# Learned estimates of DFT results for known or invented materials (not calculations)

With ML-r²SCAN, we obtain for Sc₅Ir₄Ge in P4/mmm a reflectance at the local minimum of the reflection spectrum of 35.0 %.
Calculations on Ba₂LaPaAs₄ in P2/m with ML-r2SCAN+rVV10 shifted to the HSE06 gap yield an α at 589 nm (direct transitions only) of 32.1 per μm.
Calculations on CuAgS₂ in P6₃/mmc with ML-r²SCAN yield a daylight transmittance of a 10 nm film of 56.7 %.
With ML-r2SCAN + SOC, we obtain for CaTi(PO₄)₂ in P3̄m1 a coefficient α of the linear-in-k spin splitting in the conduction band of 0.0000 eV Å.
With ML-r2SCAN with HSE06 band edges, we obtain for Se on O's site in SrGa2O4 in Pna21 (in the growth that favours it most) (remark: further charges may be stable) a formation energy at the VBM for charge state +1 of -0.35 eV.
With ML-r2SCAN+rVV10 shifted to the HSE06 gap, we obtain for Na₄HCl₂F in P2/m an absorption threshold for vertical transitions at α = 10 μm⁻¹ of 6.20 eV.
Calculations on HfTiCoIr in F4̄3m with ML-r²SCAN yield a reflectivity at 650 nm of 45.4 %.
Calculations on Ca₂GaSbS₅ in Pnma with ML-HSE06 yield a predicted smallest same-k valence-to-conduction gap with SOC of 2.79 eV.